Estimated by a model fitted to DFT

When diffusion of interstitial Fe in SiO2 [P3221, no. 154] (α-quartz, q=0) is calculated with ML-predicted hybrid DFT (HSE06), the migration barrier is 0.25 eV.

When diffusion of interstitial Pt in ZnSe [F-43m, no. 216] (zinc-blende, q=+1) is calculated with estimated hybrid DFT (HSE06), the migration barrier is 0.32 eV.

We ran ML-predicted DFT (r2SCAN) on diffusion of interstitial Mn in Cu2O [Pn-3m, no. 224] (cuprite, q=+2) and found that its migration barrier is 0.44 eV.

We ran surrogate DFT (r2SCAN) on V(C)-mediated F(C) diffusion in SiC [P63mc, no. 186] (4H, q=+1) and found that its migration barrier is 3.84 eV.

We ran surrogate DFT (r2SCAN) on V(N)-mediated Sn(N) diffusion in TaN [P-6m2, no. 187] (WC-type) and found that its migration barrier is 5.51 eV.

We ran ML-predicted DFT (r2SCAN) on V(C)-mediated Si(C) diffusion in C [Fd-3m, no. 227] (diamond-cubic, q=-1) and found that its migration barrier is 6.99 eV.

When Pd migration by the interstitial mechanism in ZnS [F-43m] (zinc-blende, charge +1) is calculated with ML-estimated DFT (r2SCAN), the migration barrier is 0.36 eV.

We ran ML-DFT (r2SCAN) on V(Sn)-mediated Mn(Sn) diffusion in SnO2 [P42/mnm, no. 136] (rutile, q=-1) and found that its migration barrier is 3.35 eV.

When diffusion of interstitial Ge in ZrO2 [P21/c, no. 14] (monoclinic, q=+2) is calculated with ML-predicted hybrid DFT (HSE06), the migration barrier is 2.71 eV.

We ran ML-DFT (r2SCAN) on Ni migration by the vacancy mechanism in CaF2 [Fm-3m] (fluorite-type, on Ca's site, paired with a vacancy of Ca, charge -1) and found that its migration barrier is 2 eV.

When V(O)-mediated Cl(O) diffusion in Y2O3 [Ia-3, no. 206] (bixbyite, q=+1) is calculated with estimated DFT (r2SCAN), the migration barrier is 2.67 eV.

When diffusion of interstitial Pd in BN [F-43m, no. 216] (zinc-blende, q=+2) is calculated with ML-estimated DFT (r2SCAN), the migration barrier is 2.11 eV.

When diffusion of interstitial Hf in WS2 [P63/mmc, no. 194] (bulk 2H, q=+4) is calculated with estimated hybrid DFT (HSE06), the migration barrier is 1.52 eV.

When V(N)-mediated Cu(N) diffusion in ZrN [Fm-3m, no. 225] (rock-salt) is calculated with ML-predicted DFT (r2SCAN), the migration barrier is 4.15 eV.

We ran ML-DFT (r2SCAN) on S migration by the interstitial mechanism in La2O3 [P-3m1] (hexagonal, charge 0) and found that its migration barrier is 0.89 eV.

We ran ML-predicted DFT (r2SCAN) on V(Sc)-mediated La(Sc) diffusion in Sc2O3 [Ia-3, no. 206] (bixbyite, q=-3) and found that its migration barrier is 2.87 eV.

We ran ML-estimated DFT (r2SCAN) on Br migration by the vacancy mechanism in MgO [Fm-3m] (rock-salt, on O's site, paired with a vacancy of O, charge +3) and found that its migration barrier is 2.42 eV.

When diffusion of interstitial Mo in Y3Al5O12 [Ia-3d, no. 230] (garnet, q=+2) is calculated with estimated DFT (r2SCAN), the migration barrier is 1.2 eV.

When diffusion of interstitial Ga in BeO [P63mc, no. 186] (wurtzite, q=+1) is calculated with ML-hybrid DFT (HSE06), the migration barrier is 0.89 eV.

We ran ML-predicted DFT (r2SCAN) on V(Te)-mediated S(Te) diffusion in CdTe [F-43m, no. 216] (zinc-blende, q=-2) and found that its migration barrier is 1.87 eV.

We ran estimated hybrid DFT (HSE06) on diffusion of interstitial N in ZnTe [F-43m, no. 216] (zinc-blende, q=-3) and found that its migration barrier is 1.43 eV.

When diffusion of interstitial Co in Al2O3 [R-3c, no. 167] (corundum, q=+2) is calculated with estimated hybrid DFT (HSE06), the migration barrier is 3.07 eV.

We ran estimated DFT (r2SCAN) on Mo migration by the vacancy mechanism in AlN [P63mc] (wurtzite, on Al's site, paired with a vacancy of Al, charge -2) and found that its migration barrier is 3.08 eV.

When Pt migration by the vacancy mechanism in Rh [Fm-3m] (fcc, on Rh's site, paired with a vacancy of Rh) is calculated with ML-estimated DFT (r2SCAN), the migration barrier is 1.86 eV.